La3Ti10AlNi9 intermetallic in R-3m, no. 166 was studied in ML-r2SCAN, where its plasma frequency equals 1.95 eV. Within ML-r2SCAN, Zn25AgPd9Rh4N2 in P4/mmm is found to have a predicted band gap E_g of 0.00 eV. Nb2PtSe7 in C2/m was studied in ML-HSE06, where its predicted band gap E_g equals 0.00 eV. spinel-type MgGa2O4(001) with an Ir(001) overlayer was studied in ML-r2SCAN+rVV10 with HSE06 band edges, where its electron injection barrier equals 1.98 eV.